A fitted model's guesses (not first-principles results)

Calculations on glassy Si-Zr-O-N (cation ratio Si:Zr = 94:6, N/(N+O) = 0.83) with ML-DFT (r2SCAN) (remark: a learned potential made the glass) yield a static dielectric constant of 8.8. With ML-DFT (r2SCAN), we obtain for glassy ZrLaSiOx (Zr:La:Si = 34:34:32) (remark: a learned potential made the glass) a static dielectric constant of 17.0. Calculations on amorphous B22Se58Te20 with ML-DFT (r2SCAN) (remark: a learned potential made the glass) yield a static dielectric constant of 11.3. Calculations on glassy Zr–Te–Se (37 at.% Zr, 15 at.% Te and 48 at.% Se) with ML-DFT (r2SCAN) (remark: a learned potential made the glass) yield a static dielectric constant of 22.2. Calculations on glassy (Zr0.93Hf0.07)O2 with ML-DFT (r2SCAN) (remark: a learned potential made the glass) yield a static dielectric constant of 24.1. With ML-DFT (r2SCAN), we obtain for amorphous Hf92Nb8 oxynitride with 57% N (remark: a learned potential made the glass) a static dielectric constant of 26.3. With ML-DFT (r2SCAN), we obtain for glassy scandium silicon oxide (Si/(Sc+Si) = 0.24) (remark: a learned potential made the glass) a static dielectric constant of 14.8. Calculations on amorphous Si58Zr27Mg15 oxynitride with 62% N with ML-DFT (r2SCAN) (remark: a learned potential made the glass) yield a static dielectric constant of 13.3. Calculations on glassy GaTaLaOx (Ga:Ta:La = 71:16:13) with ML-DFT (r2SCAN) (remark: a learned potential made the glass) yield a static dielectric constant of 14.2. With ML-DFT (r2SCAN), we obtain for glassy AlLaNbOx (Al:La:Nb = 57:25:18) (remark: a learned potential made the glass) a static dielectric constant of 15.4. Calculations on glassy Ga–Ta–Te (52 at.% Ga, 16 at.% Ta and 32 at.% Te) with ML-DFT (r2SCAN) (remark: a learned potential made the glass) yield a static dielectric constant of 20.0. Calculations on glassy Zr-B-Al-O-N (cation ratio Zr:B:Al = 72:18:10, N/(N+O) = 0.08) with ML-DFT (r2SCAN) (remark: a learned potential made the glass) yield a static dielectric constant of 19.6. With ML-DFT (r2SCAN), we obtain for glassy Si-Al-Ti-B-O-N (cation ratio Si:Al:Ti:B = 71:13:9:7, N/(N+O) = 0.61) (remark: a learned potential made the glass) a static dielectric constant of 8.2. Calculations on glassy ZrZnOx (Zr:Zn = 52:48) with ML-DFT (r2SCAN) (remark: a learned potential made the glass) yield a static dielectric constant of 20.0. Calculations on amorphous Al56Si28Mg16 oxide with ML-DFT (r2SCAN) (remark: a learned potential made the glass) yield a static dielectric constant of 7.26. Calculations on glassy TePZrOx (Te:P:Zr = 66:21:13) with ML-DFT (r2SCAN) (remark: a learned potential made the glass) yield a static dielectric constant of 17.7. Calculations on glassy SiGaHfAlOx (Si:Ga:Hf:Al = 33:26:23:18) with ML-DFT (r2SCAN) (remark: a learned potential made the glass) yield a static dielectric constant of 9.0. Calculations on amorphous La46Zr42Si12 oxide with ML-DFT (r2SCAN) (remark: a learned potential made the glass) yield a static dielectric constant of 22.0. Calculations on glassy zinc bismuth oxide (Bi/(Zn+Bi) = 0.09) with ML-DFT (r2SCAN) (remark: a learned potential made the glass) yield a static dielectric constant of 13.8. With ML-DFT (r2SCAN), we obtain for glassy SiZrGaGeOx (Si:Zr:Ga:Ge = 39:23:22:16) (remark: a learned potential made the glass) a static dielectric constant of 8.3. With ML-DFT (r2SCAN), we obtain for glassy Si0.329C0.553N0.118:H (24 at.% H, mass density 2.577 g cm⁻³) (remark: a learned potential made the glass) a static dielectric constant of 9.4. Calculations on glassy AlZnSnOx (Al:Zn:Sn = 37:33:30) with ML-DFT (r2SCAN) (remark: a learned potential made the glass) yield a static dielectric constant of 12.1. Calculations on glassy tantalum silicon aluminum oxide (Si/(Ta+Si+Al) = 0.15, Al/(Ta+Si+Al) = 0.05) with ML-DFT (r2SCAN) (remark: a learned potential made the glass) yield a static dielectric constant of 14.4. Calculations on amorphous In69P19Sn12 oxide with ML-DFT (r2SCAN) (remark: a learned potential made the glass) yield a static dielectric constant of 13.6. Calculations on glassy SiBN (atomic ratio Si:B:N = 10:46:44, mass density 2.648 g cm⁻³) with ML-DFT (r2SCAN) (remark: a learned potential made the glass) yield a static dielectric constant of 9.2. Calculations on glassy Al-Sr-Si-O-N (cation ratio Al:Sr:Si = 68:20:12, N/(N+O) = 0.31) with ML-DFT (r2SCAN) (remark: a learned potential made the glass) yield a static dielectric constant of 9.8. With ML-DFT (r2SCAN), we obtain for glassy Si–Te–Se–S (30 at.% Si, 36 at.% Te, 25 at.% Se and 9 at.% S) (remark: a learned potential made the glass) a static dielectric constant of 8.0. Calculations on amorphous Al41Mg27Ti19Sn13 oxide with ML-DFT (r2SCAN) (remark: a learned potential made the glass) yield a static dielectric constant of 12.5. With ML-DFT (r2SCAN), we obtain for amorphous Ge35P12Se33S20 (remark: a learned potential made the glass) a static dielectric constant of 12.2. Calculations on amorphous Si69Te23Mg8 oxynitride with 13% N with ML-DFT (r2SCAN) (remark: a learned potential made the glass) yield a static dielectric constant of 6.92. Calculations on glassy NbTiLaOx (Nb:Ti:La = 63:18:19) with ML-DFT (r2SCAN) (remark: a learned potential made the glass) yield a static dielectric constant of 24.8. Calculations on amorphous Si47H29N13P11 at 2.081 g/cm³ with ML-DFT (r2SCAN) (remark: a learned potential made the glass) yield a static dielectric constant of 10.3.